- KAl2SbO6 [P1, no. 1], vacancy on the Al sublattice (V_Al): ML-HSE06 (remark: further charges may be stable) charge-state transition level (0/-) referenced to the VBM 2.05 eV
- Sr2ZnTe2S [Cmc21, no. 36], Li on the Sr site (Li_Sr): ML-r2SCAN with HSE06 band edges (remark: further charges may be stable) charge-state transition level (0/-) referenced to the VBM 0.36 eV
- LaZnPO [P4/nmm], N on P's site: ML-r2SCAN with HSE06 band edges (remark: further charges may be stable) charge-state transition level (0/-) referenced to the VBM 1.48 eV
- copper gallium aluminum selenide (Cu2GaAlSe4) [I-42m, no. 121], P on the Se site (P_Se): ML-r2SCAN with HSE06 band edges (remark: further charges may be stable) charge-state transition level (0/-) referenced to the VBM 0.51 eV
- Cd3Se2S [Cc], N on S's site: ML-r2SCAN+rVV10 with HSE06 band edges (remark: further charges may be stable) charge-state transition level (0/-) referenced to the VBM 0.28 eV
- aluminum thallium indium phosphide (Al6Tl5In4P15) [P-1, no. 2], Sb on the P site (Sb_P): ML-HSE06 (remark: further charges may be stable) charge-state transition level (0/-) referenced to the VBM 1.40 eV
- zinc telluride, B on the Te site (B_Te): ML-r2SCAN+rVV10 with HSE06 band edges (remark: further charges may be stable) charge-state transition level (0/-) referenced to the VBM 0.16 eV
- niobium palladium selenide (Nb2Pd3Se8) [Pbam, no. 55], W on the Nb site (W_Nb): ML-r2SCAN with HSE06 band edges (remark: further charges may be stable) charge-state transition level (0/-) referenced to the VBM 1.20 eV